# ML estimates for possibly hypothetical materials

formula & case & functional & remark & transition level above valence band (+1/0) [eV] \\
\hline
alpha-WLa$_{2}$O$_{6}$ & hydrogen interstitial & ML-DD-RSH-CAM & further charges may be stable & 4.32 \\